| crystal | space group | case | method | remark | result |
|---|---|---|---|---|---|
| Sr₆Au₃N(100) surface | P2₁/c, monoclinic | - | ML-r2SCAN | - | surface energy 0.50 J/m2 |
| In₂CrO₆ | I4̄2m, tetragonal | - | ML-r2SCAN | - | shear modulus 31.2 GPa |
| As | R-3m | dilute Mg solute | ML-r²SCAN+rVV10 | - | heat of solution from its element -0.22 eV |
| Ta₂O₅ | Cm, monoclinic | Ta-site Mg | ML-HSE06 | further charges may be stable | transition level above valence band (0/-1) 1.08 eV |